* CaLaZr10 [Pmmm]: ML-r²SCAN free-carrier plasma frequency 2.79 eV
* Y4V5Co15Rh6(0001) [P-3m1]: ML-BEEF-vdW, on RPBE's structures CO adsorption energy (BEEF-vdW) -1.96 eV